Estimates for ideal, clean interfaces

[surrogate r2SCAN+rVV10] AuSn(10-10)/SiTe2(0001) interface: work of separation = 0.63 J/m²
[surrogate r2SCAN+rVV10] CoSi(100)/CuAl2(211) interface: work of separation = 3.02 J/m²
[surrogate r2SCAN+rVV10] CuCl(110)/SrN6(001) interface: work of separation = 0.44 J/m²
[surrogate r2SCAN+rVV10] HgI2(001)/hexagonal MoS2(0001) interface: work of separation = 0.21 J/m²
[surrogate r2SCAN+rVV10] Al(110)/CoGa3(111) interface: work of separation = 2.11 J/m²
[surrogate r2SCAN+rVV10] P-6c2 BaTiSi3O9(0001) on R-3m Ba2NF(0001): work of separation = 1.44 J/m²
[surrogate r2SCAN+rVV10] HoRh(111)/RuAl(110) interface: work of separation = 3.52 J/m²
[surrogate r2SCAN+rVV10] Cr3C2(001)/SrZnF4(001) interface (remark: this method failed a lab check: work of separation): work of separation = 1.36 J/m²
[surrogate r2SCAN+rVV10] P-3m1 Ta2C(10-10) on Pnma ZrGe(001): work of separation = 3.91 J/m²
[surrogate r2SCAN+rVV10] Fm-3m LiI(100) on Pnma SrSnO3(010): work of separation = 1.27 J/m²
[surrogate r2SCAN+rVV10] antifluorite-structured Li2O(111) covered by Cu(001) (remark: this method failed a lab check: a work of adhesion's change between two substrates): work of separation = 0.66 J/m²
[surrogate r2SCAN+rVV10] ZrIr3(100)/CaAg(010) interface: work of separation = 2.97 J/m²
[surrogate r2SCAN+rVV10] TiSi2(111) (C49 type) covered by Ta(110) (remark: this method has passed no lab check, and failed one on pairs that react): work of separation = 3.94 J/m²
[surrogate r2SCAN+rVV10] P63/mmc Mg(10-10) on Pnma Ni3B(001): work of separation = 3.71 J/m²
[surrogate r2SCAN+rVV10] TiB(101)/NiB(010) interface: work of separation = 4.15 J/m²
[surrogate r2SCAN+rVV10] BaPd(010)/cubic NbN(100) interface: work of separation = 0.92 J/m²